Learned estimates of DFT results for known or invented materials

| Formula | Space group | Functional | Result |
|---|---|---|---|
| Ta6AlZn2 | P-62m | ML-DFT-r2SCAN | reflectance (dip in reflectance) 47.6 % |
| LaAsTe(001)/Ba2RuGe2O8(100) (P4bm) heterostructure | - | ML-r²SCAN+rVV10 with HSE06 band edges | conduction offset (film less substrate) -0.45 eV |